Output of a DFT surrogate for known or invented materials (not simulated directly):

We ran ML-r²SCAN+rVV10 on P63/mcm Ti5Si3(10-10) on P63mc AlN(11-20) (remark: this method failed a lab check) and found that its work of separation per unit area is 2.83 J m-2. When a hexagonal TaB<sub>2</sub>(0001)/rhombohedral Fe<sub>2</sub>O<sub>3</sub>(01-12) stack is calculated with ML-r²SCAN+rVV10 (remark: this method failed a lab check), the work of separation per unit area is 3.57 J m-2. We ran ML-r²SCAN+rVV10 on a cubic RbBr(100)/cubic LaAlO<sub>3</sub>(100) stack (remark: this method failed a lab check) and found that its work of separation per unit area is 0.59 J m-2. We ran ML-r²SCAN+rVV10 on Pm-3m SrZrO3(110) on Pnma GeSe(001) (remark: this method failed a lab check) and found that its work of separation per unit area is 0.71 J m-2. When a cubic TbHg(100)/orthorhombic RuP<sub>2</sub>(101) stack is calculated with ML-r²SCAN+rVV10 (remark: this method failed a lab check), the work of separation per unit area is 3.71 J m-2. When a monoclinic Y<sub>2</sub>Si<sub>2</sub>O<sub>7</sub>(110)/hexagonal BeO(11-20) stack is calculated with ML-r²SCAN+rVV10 (remark: this method failed a lab check), the work of separation per unit area is 1.16 J m-2. We ran ML-r²SCAN+rVV10 on an orthorhombic YF<sub>3</sub>(010)/trigonal Ge<sub>2</sub>Sb<sub>2</sub>Te<sub>5</sub>(0001) stack (remark: this method failed a lab check) and found that its work of separation per unit area is 0.25 J m-2. When a tetragonal Ca<sub>4</sub>As<sub>2</sub>O(001)/tetragonal SnO<sub>2</sub>(110) stack is calculated with ML-r²SCAN+rVV10 (remark: this method failed a lab check), the work of separation per unit area is 1.24 J m-2. We ran ML-r²SCAN+rVV10 on P6/mmm NbB2(10-11) on I-42d CuGaSe2(110) (remark: this method failed a lab check) and found that its work of separation per unit area is 1.15 J m-2. We ran ML-r²SCAN+rVV10 on an orthorhombic CaTiO<sub>3</sub>(001)/hexagonal Mg(10-10) stack (remark: this method failed a lab check) and found that its work of separation per unit area is 1.38 J m-2. When R-3m RbDyS2(10-14) on F-43m BP(100) is calculated with ML-r²SCAN+rVV10 (remark: this method failed a lab check), the work of separation per unit area is 0.99 J m-2. We ran ML-r²SCAN+rVV10 on an orthorhombic ScGe(010)/cubic InP(110) stack (remark: this method failed a lab check) and found that its work of separation per unit area is 1.35 J m-2.